Output of a DFT surrogate for materials that may not exist:

| Compound | Space group | Functional | Permittivity at 633 nm (ε2) |
|---|---|---|---|
| Ba$_4$ScMn$_2$Cu$_3$Sn$_2$ | P6$_3$mc | ML-r2SCAN meta-GGA | 15.7 |
| V$_6$TaNi intermetallic | Cmmm | ML-r2SCAN meta-GGA | 25.4 |
| Ca$_6$Mg$_4$Np$_9$Sc$_3$Sn$_{12}$ | P-31m | ML-r2SCAN meta-GGA | 18.2 |
| HfTiPd intermetallic | I4mm | ML-r2SCAN meta-GGA | 29.0 |
| Ru$_2$HfCd intermetallic | I4/mmm | ML-r2SCAN meta-GGA | 13.2 |
| Pd$_2$Ga$_2$Bi intermetallic | P4/mbm | ML-r2SCAN meta-GGA | 26.4 |
| La$_5$CoSi$_2$ (lanthanum cobalt silicide) | Pbam | ML-r2SCAN meta-GGA | 20.1 |
| Ba$_6$NiRh intermetallic | R-3 | ML-r2SCAN meta-GGA | 11.8 |